Q: What does ML-r2SCAN meta-GGA give for amorphous Te88Al12 oxide (remark: a learned potential made the glass)?
A: The estimated Eg (with band tails) is 2.4 eV.

Task: estimate the ML-r2SCAN+rVV10 result for glassy Zr₀.₈₂Y₀.₁₈O₁.₃₄N₀.₃₈ (remark: a learned potential made the glass).
Answer: Young modulus 139 GPa

Task: estimate the ML-r2SCAN meta-GGA result for PdPtSbO6 in C2/c.
Answer: isotope-pure κph at room temperature, averaged over directions (BTE, r2SCAN) 18 W/(m·K)

Q: What does ML-r2SCAN meta-GGA give for glassy BaO-doped SiO₂ (24 mol% BaO) (remark: a learned potential made the glass)?
A: The static dielectric constant is 6.9.

Task: estimate the ML-r2SCAN and HSE06 result for Cr₃AlHg₂S₈ in R3̄m.
Answer: static dielectric constant 13

Task: estimate the ML-r2SCAN with hybrid band edges result for Y₀.₈Al₀.₂O₁.₅ in contact with single-layer WS₂ (remark: a learned potential made the glass; this method failed a lab check).
Answer: CBO (Y₀.₈Al₀.₂O₁.₅ minus WS₂) 3.1 eV

Task: estimate the ML-r2SCAN meta-GGA result for the (001) surface of Ga₂Pt₅Na in I4/mmm.
Answer: E_surf 1.1 J/m²

Task: estimate the ML-r2SCAN meta-GGA result for Ga₃Ni₂Au in P3̄m1.
Answer: bulk modulus B 144 GPa

Task: estimate the ML-r2SCAN meta-GGA result for Zn₆Cu₆Mg in Immm.
Answer: ħω_p 6.3 eV

Task: estimate the ML-r2SCAN+rVV10 result for the (110) surface of CaZr3N in Pm-3m.
Answer: work function Φ 3.1 eV

Task: estimate the ML-r2SCAN+rVV10 with HSE06 band edges result for the Ni(111)/single-layer HfS₂ contact (remark: this method failed a lab check).
Answer: barrier height ΦBn 0.4 eV

Task: estimate the ML-r2SCAN meta-GGA result for a largely disordered LaSr/Al₂O₃ stack (remark: a learned potential made the glass; this method failed a lab check).
Answer: WF_eff 3.2 eV

Task: estimate the ML-r2SCAN meta-GGA result for Cd₂Hf₆Se in Fm3̄m.
Answer: estimated VBM–CBM gap 0.0 eV

Q: What does ML-r2SCAN+rVV10 give for a neutral Np vacancy in NpSrRb₂Te₄ in P2/m (Np-rich chemical potentials)?
A: The E_form is 6.3 eV.

Q: What does ML-r2SCAN meta-GGA give for In₂Zn₅GeP₂Se₇ in Imm2?
A: The electronic dielectric permittivity εel (r2SCAN meta-GGA) is 7.6.

Task: estimate the ML-HSE06 hybrid DFT result for an In-on-As antisite in InTb₂AsSe₇ in Cmc2₁ (remark: further charges may be stable; 4f levels left out).
Answer: (0/1-) thermodynamic transition level above the valence band edge 1.0 eV

Task: estimate the ML-r2SCAN meta-GGA result for a neutral O vacancy in BaInIrO6 in P312 (O-rich).
Answer: E_form 0.7 eV

Q: What does ML-r2SCAN with HSE06 band edges give for Cl on O's site in Sr6Ru3O14 in P3 (in the growth that favours it most) (remark: further charges may be stable)?
A: The E_form (EF at midgap) is 1.2 eV.

Q: What does ML-r2SCAN meta-GGA give for Y₂Cr₉Fe₁₅PPd₈ in P4/mmm?
A: The G-modulus is 58 GPa.

Task: estimate the ML-r2SCAN+rVV10 result for Sr₂GeSe₄ in P2₁/m (remark: without LO-TO splitting).
Answer: highest optical phonon frequency at Γ 299 1/cm

Q: What does ML-r2SCAN meta-GGA give for lithium trivanadate in Cm (remark: without LO-TO splitting)?
A: The highest optical phonon frequency at Γ is 1054 1/cm.

Q: What does ML-r2SCAN+rVV10 with HSE06 band edges give for P63/mmc CuS(0001) on Cmcm InBr(010) (remark: this method failed a lab check)?
A: The barrier height ΦBn is 0.4 eV.

Task: estimate the ML-r2SCAN+rVV10 result for amorphous Ge45As6Te49 (remark: a learned potential made the glass).
Answer: Young modulus 29 GPa

Q: What does ML-r2SCAN meta-GGA give for La7Al8Ge2Rh3 in Cm?
A: The G-modulus is 37 GPa.

Task: estimate the ML-r2SCAN+rVV10 result for amorphous Ge38As23Se39 (remark: a learned potential made the glass).
Answer: dens. 4.7 g/cm3

Task: estimate the ML-r2SCAN meta-GGA result for Zn₂AgLi₃Ge₂O₈ in P222.
Answer: me* 0.4 m₀

Q: What does ML-r2SCAN+rVV10 give for the (112̄0) surface of MnCs₆Te₄ in P6₃mc?
A: The E_surf is 0.3 J/m².

Task: estimate the ML-HSE06 hybrid DFT result for the (11-26) surface of GeAs2Se4 in R-3m (from the bulk band edges).
Answer: IP 5.0 eV

Task: estimate the ML-r2SCAN meta-GGA result for a crystalline Mo₃TiN₄/ZrO₂ stack (remark: a learned potential made the glass; this method failed a lab check).
Answer: WF_eff 3.8 eV

Task: estimate the ML-r2SCAN meta-GGA result for a neutral Y vacancy in YLu2CrWS3O6 in P63/m (Y-rich).
Answer: E_form 10.3 eV

Q: What does ML-HSE06 + SOC give for the GaSb/CdSe heterojunction, strained to Zn₀.₆₂₅Cd₀.₃₇₅Se (001) (remark: this method failed a lab check)?
A: The Ev(GaSb) - Ev(CdSe) is 1.6 eV.

Task: estimate the ML-HSE06 hybrid DFT result for TlSbP2S6 in P21.
Answer: clamped-ion dielectric permittivity ε(∞) 6.2